Machine-learning estimates, not calculations

Crystal & Functional & Remark & Work of separation [J/m²] \\
\hline
fcc Au(100)/orthorhombic Ge$_2$ON$_2$(100) stack & ML-estimated r2SCAN+rVV10 & this method failed a lab check: work of separation & 1.88 \\
Fm-3m Pt(100) on Pm-3m TaIr3(110) & ML-estimated r2SCAN+rVV10 & - & 6.08 \\
CrB-type NiB(111)/rhombohedral TlBiS$_2$(10-14) stack & ML-estimated r2SCAN+rVV10 & this method failed a lab check: work of separation & 1.01 \\
P63/mmc Be(0001) on Pm-3m PbTiO3(100) & ML-estimated r2SCAN+rVV10 & this method failed a lab check: work of separation & 1.27 \\
cubic NiAl(111)/1T'-MoTe$_2$(001) stack & ML-estimated r2SCAN+rVV10 & - & 1.26 \\
C2/m TiO(001) on P4/mmm FeNi(101) & ML-estimated r2SCAN+rVV10 & - & 2.64 \\
Pm-3m NbO(100) on P21/c TlAsS2(001) & ML-estimated r2SCAN+rVV10 & this method failed a lab check: work of separation & 1.7 \\
fcc Ag(111)/trigonal Nd$_2$O$_2$Se(0001) stack & ML-estimated r2SCAN+rVV10 & this method failed a lab check: work of separation & 0.83 \\
P4132 Ta3Al2C(100) on P63/mmc Hf(10-10) & ML-estimated r2SCAN+rVV10 & - & 4.62 \\
hexagonal Mg(0001)/tetragonal MnIr(112) stack & ML-estimated r2SCAN+rVV10 & - & 2.97 \\
P63/mmc Na3Sb(0001) on Fm-3m PbTe(100) & ML-estimated r2SCAN+rVV10 & - & 0.51 \\
Cmcm TaB(010) on Immm CsS(101) & ML-estimated r2SCAN+rVV10 & this method failed a lab check: work of separation & 0.75 \\